Neural-network predictions for materials that may not exist (not calculations)

Compound & Symmetry & System & Method & Remark & Result \\
\hline
cubic P2V2OF6 & Fd-3m & - & ML-r²SCAN+U & - & hole effective mass 14 m_0 \\
Al0.75In0.25As/AlAs heterojunction, pseudomorphic on Si(001) & - & - & ML-HSE06 with spin–orbit coupling & this method failed a lab check & valence band offset E_v(first layer) − E_v(second layer) 0.3 eV \\
(001) monoclinic BiPd6Ba2Sb surface & C2/m & - & ML-RPBE & - & RPBE adsorption energy of N 1.3 eV \\
K3Bi2InS6 & P-3m1 & In migration by the vacancy mechanism, charge: 1, path: the easiest & ML-HSE06 on a learned potential's paths & - & diffusion barrier 1.6 eV \\